Estimated by a model fitted to DFT

ML-predicted r2SCAN+rVV10 run on tetragonal NbAs(103)/cubic PrH2(111) finished: work of separation = 1.78 J/m²
ML-predicted r2SCAN+rVV10 run on rhombohedral PdCoO2(01-12)/cubic BP(111)B (remark: this method failed a lab check: work of separation) finished: work of separation = 1.64 J/m²